Estimates from a network trained on simulations for real and hypothetical materials (not calculations):

| crystal | method | remark | work of separation W$_{sep}$ without relaxation [J/m2] |
|---|---|---|---|
| crystalline MoNi on top of amorphous HfSiO$_{4}$ | ML-r2SCAN | a learned potential made the glass | 1.73 |
| largely disordered PtZr on top of amorphous HfO$_{2}$ | ML-r2SCAN | a learned potential made the glass | 3.83 |
| largely disordered LuTi on top of amorphous HfO$_{2}$, with 2 O/nm² at the interface | ML-r2SCAN | a learned potential made the glass | 4.53 |
| PdHf on top of amorphous Al$_{2}$O$_{3}$ | ML-r2SCAN | a learned potential made the glass | 2.74 |
| Os$_{3}$Sr on top of amorphous HfO$_{2}$, with 4.5 O/nm² at the interface | ML-r2SCAN | a learned potential made the glass | 2.59 |
| In$_{3}$Cu on top of amorphous Al$_{2}$O$_{3}$ | ML-r2SCAN | a learned potential made the glass | 0.40 |
| PdPt on top of amorphous SiO$_{2}$ | ML-r2SCAN | a learned potential made the glass | 0.39 |
| crystalline Tc$_{3}$Ag on top of amorphous ZrO$_{2}$, with 4.5 O/nm² at the interface | ML-r2SCAN | a learned potential made the glass | 2.39 |
| crystalline Pt$_{3}$Re on top of amorphous HfO$_{2}$ | ML-r2SCAN | a learned potential made the glass | 1.85 |
| ReTi on amorphous HfO2 | ML-r2SCAN | a learned potential made the glass | 3.69 |
| crystalline V3TaC4 on amorphous Al2O3 | ML-r2SCAN | a learned potential made the glass | 0.99 |
| crystalline AlRu on amorphous Al2O3 with 7 O/nm² between them | ML-r2SCAN | a learned potential made the glass | 2.35 |
| In$_{3}$Re on top of amorphous Al$_{2}$O$_{3}$ | ML-r2SCAN | a learned potential made the glass | 0.47 |
| Ru$_{3}$Pd on top of amorphous Al$_{2}$O$_{3}$ | ML-r2SCAN | a learned potential made the glass | 1.29 |
| Pb3Ti on amorphous SiO2 | ML-r2SCAN | a learned potential made the glass | 0.06 |
| crystalline Ta3ZrN4 on amorphous Al2O3 | ML-r2SCAN | a learned potential made the glass | 1.02 |